{"compound": "iron-zirconium-titanium-silicon metallic glass (50 at.% Fe, 25 at.% Zr, 16 at.% Ti and 9 at.% Si)", "method": "ML-r2SCAN meta-GGA", "remark": "a learned potential made the glass; the modulus is about 15% above a fully relaxed glass's", "Young's modulus [GPa]": 108}
{"compound": "C10H9LiBr3O6AsV", "space_group": "P-1", "method": "ML-HSE06 hybrid DFT", "estimated band gap [eV]": 3.48}
{"compound": "Fm-3m BaS(100)/F-43m ZnSe(100)", "method": "ML-r2SCAN+rVV10 with HSE06 band edges", "valence offset (film less substrate) [eV]": -0.86}
{"compound": "Ibam SiSe2(100) covered by Pnma MoO3(100)", "method": "ML-r2SCAN+rVV10", "remark": "this method failed a lab check", "work of separation [J/m²]": 0.14}
{"compound": "PbGe2F12", "space_group": "C2/c", "method": "ML-r2SCAN+U+rVV10", "energy of formation [eV/atom]": -2.40}
{"compound": "ordered Zr0.25Ti0.75V2", "space_group": "Cm", "method": "ML-r2SCAN meta-GGA", "plasma frequency [eV]": 2.13}
{"compound": "Rh3Pt3Ta3Sr5O22", "space_group": "P-31c", "method": "ML-HSE06 hybrid DFT", "estimated band gap [eV]": 2.92}
{"compound": "HfO2 with a BeTi metal gate", "method": "ML-r2SCAN meta-GGA", "remark": "a learned potential made the glass; this method failed a lab check", "effective work function [eV]": 3.58}